README: all listed values are machine-learned estimates of what the stated method would give and should not be cited as calculations or measurements. Some random noise has been added.

Here the relaxed separation work for a layer of Pt(111) on a substrate of PdCoO2(01-12) (delafossite structure) with O at a coverage of 0.40 ML sandwiched between them (remark: this method has passed no lab check, and failed one on pairs that react) is given by surrogate r2SCAN+rVV10 as about 1.54 J/m2.
According to surrogate r2SCAN+rVV10, the relaxed separation work (lower of the values for leaving the impurity on the film or on the substrate) for the Rh(111)/K2NiF4-type Sr2TiO4(001) boundary decorated with an amount of H equivalent to 0.75 ML (remark: this method failed a lab check: a work of adhesion's change between two substrates) equals 0.86 J/m2.
Note that the surrogate r2SCAN+rVV10 relaxed interfacial work of separation for Cr(110) deposited over Zr impurities at 1.4e15 cm⁻² on C-ended WC(0001) (tungsten carbide structure) (remark: this method has passed no lab check, and failed one on pairs that react) is 4.5 J/m2.
The surrogate r2SCAN prediction for the separation energy per unit area (after relaxation, impurity kept on the side that minimizes the energy) of a layer of Ag(111) on a substrate of Sr-ended orthorhombic perovskite-type SrHfO3(010) with a sheet density of 2.0e14 Ti atoms per cm² sandwiched between them (remark: not checked against measurements) is about 1.0 J/m².
For a system consisting of the TiN(001)-on-B-ended MgB2(0001) (aluminium diboride structure) interface carrying 0.27 ML of F (remark: not checked against measurements), the surrogate r2SCAN work of separation (relaxed, with the impurity staying on whichever surface gives the lower energy) is 0.3 J/m².
For the Al3Sc(111)/ZrC(001) (rock salt structure) junction incorporating F at 12.8 atoms per nm² (remark: not checked against measurements), the relaxed work of adhesion expected from surrogate r2SCAN is 0.9 J/m².
